Approximate values from a learned model for possibly hypothetical materials (not first-principles results):

Formula; Space group; Functional; Worst-axis resistivity scaling figure of merit ρ0 × λ [×10⁻¹⁶ Ω m²]
hexagonal Pb₂Sc₆Si; P-62m, No. 189; ML-r2SCAN; 65